# Estimates from a network trained on simulations for materials that may not exist (not simulated directly)

ML-r2SCAN with HSE06's shift run on amorphous Hf54La30Al16 oxynitride with 43% N (remark: a learned potential made the glass; this method failed a lab check) finished: estimated Tauc bandgap E_g = 3.44 eV
ML-r2SCAN with HSE06's shift run on amorphous O54Si46 oxynitride with 50% N (remark: a learned potential made the glass; this method failed a lab check) finished: estimated Tauc bandgap E_g = 4.97 eV